Neural-network predictions for materials that may not exist

an ML model of an optimally tuned hybrid with spin-orbit coupling gives Be2Ge3As2Se (P-4m2) an estimated energy band gap of 1.06 eV. ML-HSE06+D3 gives ZrTeSe4 (P-1) an estimated energy band gap of 0.98 eV. ML-HSE06 gives Ba4HfNb6PbO23 (I23) an estimated energy band gap of 3.53 eV. ML-HSE06 gives RbMg4Sb2P (P4/mmm) an estimated energy band gap of 1.40 eV. ML-HSE06 gives Ti4Nb2O13 (C2/c) an estimated energy band gap of 3.59 eV. ML-DD-r2SCANH with spin-orbit coupling gives Ag2AlBSe4 (I-4) an estimated energy band gap of 2.68 eV. ML-HSE06 predicts that Ca3Ce2UBiAs6 (Cm) has an estimated energy band gap of 0.38 eV. ML-HSE06 gives BiIn2SbTe4 (P2/m) an estimated energy band gap of 0.00 eV. ML-HSE06 gives CrO3 (Pm-3m) an estimated energy band gap of 0.13 eV. ML-HSE06 gives CsPbScCl6 (P1) an estimated energy band gap of 4.98 eV. ML-HSE06 gives Lu3NpO4Br4 (P4mm) an estimated energy band gap of 3.18 eV. ML-HSE06 predicts that Na3Cr2Ag3O8F2 (P21) has an estimated energy band gap of 2.62 eV. ML-HSE06 gives K2PbO2 (P-1) an estimated energy band gap of 2.81 eV. ML-HSE06 predicts that Ca2SnS3 (Immm) has an estimated energy band gap of 1.88 eV. ML-HSE06 predicts that CdSb2 (I4122) has an estimated energy band gap of 0.38 eV. ML-HSE06 predicts that Sr8MgZn15Sb16 (Cm) has an estimated energy band gap of 0.37 eV. ML-HSE06 gives Bi3Ti3O11 (Pn-3) an estimated energy band gap of 0.00 eV. ML-HSE06 predicts that Pu2TlTe (Fm-3m) has an estimated energy band gap of 0.00 eV. ML-HSE06 gives Na2GeVF6 (Fm-3m) an estimated energy band gap of 2.85 eV. ML-DD-RSH-CAM with spin-orbit coupling gives Cd2MoO4(SeO3) (P21) an estimated energy band gap of 6.46 eV. ML-HSE06 gives CaBeSe2 (P41212) an estimated energy band gap of 3.40 eV. ML-HSE06 predicts that CsNaAl2Te2S2 (P-3) has an estimated energy band gap of 3.28 eV. ML-HSE06 predicts that YCoNiIr2O8 (P4122) has an estimated energy band gap of 0.79 eV. ML-HSE06 gives SrLaYHfO6 (P21) an estimated energy band gap of 6.24 eV.